Q: What does an ML model of a learned potential give for melt-quenched amorphous Si20.4Ta13.6O48.2N17.8?
A: The density is 4.6 g/cm³.

Q: What does ML-r2SCAN with HSE06 band edges give for a chlorine atom occupying a sulfur lattice site (ClS) in Cu2ZnSiS4 (copper zinc silicon sulfide) (space group Pc, no. 7) (at the chemical potential limit most favorable to the defect) (remark: further charges may be stable)?
A: The defect formation energy with E_F halfway between the VBM and CBM is 1.4 eV.